Machine-learning estimates, not calculations

## hexagonal BN(0001)/BaAu2P4(011)
estimated r²SCAN+rVV10 results
work of separation: 0.33 J/m²

## NbAu2(10-10)/ZrGe2(010)
estimated r²SCAN+rVV10 results
work of separation: 4.16 J/m²

## Sc(0001) on top of Ru-ended RuSi(111)
estimated r²SCAN+rVV10 results
remark: this method has passed no lab check, and failed one on pairs that react
work of separation: 4.28 J/m²

## fcc Co(111)/FeAl3Si2(001)
estimated r²SCAN+rVV10 results
work of separation: 3.75 J/m²

## CdTe(111)B/SrMg2Sb2(0001)
estimated r²SCAN+rVV10 results
work of separation: 0.81 J/m²

## LaPb3(110)/TaNi3(001)
estimated r²SCAN+rVV10 results
work of separation: 2.54 J/m²

## Os(10-10)/MnIr(110)
estimated r²SCAN+rVV10 results
work of separation: 5.28 J/m²

## Ag(100)/Ca3WO6(001)
estimated r²SCAN+rVV10 results
remark: this method failed a lab check: work of separation
work of separation: 0.93 J/m²